{"compound": "BiOCl monolayer contacted by Ni(100)", "method": "ML-r2SCAN+rVV10", "unrelaxed work of separation [J/m²]": 0.72}
{"compound": "crystalline CuRh electrode on amorphous HfO₂", "method": "ML-r²SCAN", "remark": "a learned potential made the glass", "unrelaxed work of separation [J/m²]": 1.23}
{"compound": "Cl6 Na4 Pb1", "space_group": "No. 63", "system": "(001) slab, from the bulk band edges", "method": "ML-r²SCAN", "ionization potential [eV]": 6.82}
{"compound": "Be4 Ni1 P1", "space_group": "No. 124", "method": "ML-PBEsol + SOC", "resistivity at 300 K [μΩ cm]": 21.5}
{"compound": "SrTa2O6", "space_group": "Pbam", "system": "(010) surface", "method": "ML-RPBE", "adsorption energy of O by RPBE [eV]": 2.91}
{"compound": "GeS monolayer contacted by PtTe", "method": "ML-r2SCAN+rVV10", "unrelaxed work of separation [J/m²]": 0.35}
{"compound": "Cl2 O2 W1", "space_group": "No. 9", "system": "Te_Cl", "method": "ML-r2SCAN with HSE06 band edges", "remark": "further charges may be stable", "transition level above valence band (0/-1) [eV]": 2.43}
{"compound": "Ga6 Hf1 Ta1", "space_group": "No. 123", "method": "ML-r²SCAN", "resistivity at 300 K [μΩ cm]": 19.9}
{"compound": "PdTe2O5", "space_group": "P-1", "system": "(101) surface", "method": "ML-r²SCAN", "surface energy [J/m²]": 0.33}
{"compound": "LiYMg2S4", "space_group": "P2/m", "method": "ML-HSE", "electronic permittivity": 5.10}
{"compound": "Ta3Au", "space_group": "Pm-3n", "system": "(211) surface", "method": "ML-r²SCAN", "work function [eV]": 4.15}
{"compound": "Bi3 Cs1 Se5", "space_group": "No. 62", "system": "(201) slab, from the bulk band edges", "method": "ML-HSE", "ionization potential [eV]": 5.31}
{"compound": "ZrPd3 on Ge(111)", "method": "ML-r²SCAN", "interface energy [J/m²]": 0.83}
{"compound": "C₃H₆Br₂Cu₂N₆", "space_group": "No. 11", "system": "V_C", "method": "ML-r2SCAN+rVV10 with HSE06 band edges", "remark": "further charges may be stable", "transition level above valence band (0/-1) [eV]": 1.53}
{"compound": "Mo2 O9 Sr3", "space_group": "No. 11", "method": "ML-r²SCAN", "electronic permittivity by r2SCAN": 3.83}
{"compound": "I4/mmm ZrH₂(101)/P3̄m1 La₂O₃(0001) stack, coincidence cell 3", "method": "ML-r2SCAN+rVV10", "remark": "this method failed a lab check", "work of separation [J/m²]": 1.16}